Learned estimates of DFT results for known or invented materials (not calculations).

Formula, Space group, Theory, Result
Ca₂TiN, "Immm, orthorhombic", "ML-r2SCAN, from the Fermi surface", mean intraband plasma frequency 2.81 eV
Zr₂Ir₅Sn, "Pbam, orthorhombic", ML-r2SCAN meta-GGA, Drude plasma energy ħΩ_p 2.57 eV
CaTaNiPt₂, "I-4m2, tetragonal", ML-r2SCAN meta-GGA, Drude plasma energy ħΩ_p 3.41 eV
La4NSb3, P2/c, ML-r2SCAN+rVV10, Drude plasma energy ħΩ_p 0.39 eV